Predictions of a model fitted to DFT for possibly hypothetical materials (not simulated directly)

According to ML-r²SCAN, a film of largely disordered Zr3Ti on a-HfO2, with 7 interfacial O atoms per nm² (remark: a learned potential made the glass; this method failed a lab check) has an EWF of 3.55 eV.
At the ML-r²SCAN+rVV10 level, Bi3Ga5O12 (space group Pnma, no. 62) shows a G of 67 GPa.
According to ML-r²SCAN+rVV10, Cs2ThBr6 (space group Fm-3m) has an effective mass (holes) of 1.81 m₀.
According to an ML model of a dielectric-dependent hybrid with spin–orbit coupling, CaTiO3/PbTi0.75Zr0.25O3 grown on SrZr0.25Sn0.75O3(001) (remark: this method failed a lab check) has a conduction band offset Ec(PbZr0.25Ti0.75O3) − Ec(CaTiO3) of -0.27 eV.